1. Ta2O5–SiO2–HfO2 glass (37 mol% Ta2O5, 45.2 mol% SiO2, 17.8 mol% HfO2): ML-r²SCAN with HSE06's shift (remark: a learned potential made the glass; this method failed a lab check) estimated Tauc band gap 4.98 eV
2. Al2GeSe4 (C2/m): ML-DFT-r2SCAN hole effective mass 0.33 m₀
3. Y4Zr6Al5Fe16Cu3 (R3m), (10-17) surface: ML-DFT-r2SCAN work function Φ 3.60 eV
4. Hf5Ga3 on top of Si(111): ML-r²SCAN with HSE06 band edges (remark: this method failed a lab check) electron Schottky barrier 0.37 eV
5. LaOBr(001) (matlockite structure) covered by TiAl(101): ML-r²SCAN+rVV10 (remark: this method failed a lab check) work of separation W_sep 0.35 J m⁻²
6. Ag4Pd5 (I4/mmm): ML-DFT-r2SCAN shear elastic modulus 43.0 GPa
7. crystalline Hf3AuN4/HfO2 stack, with 4.5 O/nm² at the interface: ML-DFT-r2SCAN (remark: a learned potential made the glass; this method failed a lab check) effective work function (EWF) 4.28 eV
8. amorphous Ga8Sb9Se68S15: an ML model of a learned potential mass per unit volume 4.20 g/cm^3
9. ordered ZnSe0.75S0.25 (P-43m): ML-DFT-r2SCAN mean linear CTE at 300 K 7.9 10⁻⁶/K
10. YCoO2 (Cm), T = 300 K: ML-DFT-r2SCAN κ_lat without phonon-isotope scattering 10.8 W/mK
11. β-Al0.75In0.5Ga0.75O3/β-AlGaO3 heterostructure, (001) orientation, at the in-plane lattice constant of β-Al0.25In0.25Ga1.5O3: an ML model of a dielectric-dependent hybrid + spin-orbit coupling (remark: this method failed a lab check) E_v(β-Al0.75In0.5Ga0.75O3) - E_v(β-AlGaO3) 0.18 eV
12. Sc3Ta4Ti12N19 (Immm), (103) surface: ML-DFT-r2SCAN surface energy γ 1.55 J m⁻²
13. 1L arsenene on a Cu(110) electrode: ML-r²SCAN+rVV10 with HSE06 band edges (remark: this method failed a lab check) electron Schottky barrier 0.64 eV
14. AlSi3 on amorphous HfO2 with 2 O/nm² between them: ML-DFT-r2SCAN (remark: a learned potential made the glass) work of separation W_sep without relaxation 2.99 J m⁻²
15. YGa(BO3)2 (R-3), interchange of one B atom and one Y atom, charge: 0: ML-DFT-r2SCAN energy required to interchange two atoms on nearby lattice sites 5.05 eV
16. Ge27Se28S45 glass (at.%): ML-DFT-r2SCAN (remark: a learned potential made the glass) zero-frequency dielectric constant 6.24